Machine-learning estimates for real and hypothetical materials

Calculations on BaSmSbTePd2 [P1] with ML-r2SCAN yield an isotope-pure κ_ph at T = 300 K, averaged over directions (BTE, r2SCAN) of 1.0 W/m·K.
Calculations on Lu2Ti2O7(110) contacted by ZrTe5(021) with ML-r2SCAN+rVV10 with HSE06 band edges (remark: this method failed a lab check) yield an n-SBH of 1.0 eV.